CoFe3In3SnO12 (Cmc21), (110) surface, from the bulk band edges / ML-HSE06 / ionization potential: 6.34 eV
InF3 (Cmcm), (001) slab, from the bulk band edges / ML-HSE06 / ionization potential: 11.88 eV
Ca3In2N4 (C2/c), (110) surface, from the bulk band edges / ML-HSE06 / ionization potential: 3.68 eV
K2MnSnTe4 (Fddd), (001) slab, from the bulk band edges / ML-HSE06 / ionization potential: 5.39 eV
BaZn3(P2O7)2 (P2_1/c), (100) slab, from the bulk band edges / ML-r2SCAN+U / ionization potential: 7.34 eV
TaRuBi (F-43m), (100) surface, from the bulk band edges / ML-HSE06 / ionization potential: 4.28 eV
K6RaBr8 (Imm2), (011) slab, from the bulk band edges / ML-r2SCAN+rVV10 / ionization potential: 6.28 eV
Li5BiTe (P6_3/mmc), (10-10) slab, from the bulk band edges / ML-r2SCAN+rVV10 / ionization potential: 3.31 eV